Estimates for ideal, clean interfaces

ML-estimated r2SCAN+rVV10 gives HfSe3(10-1) with a Ru(10-11) overlayer (remark: this method failed a lab check: work of separation) a work of separation per unit area of 2.43 J m-2.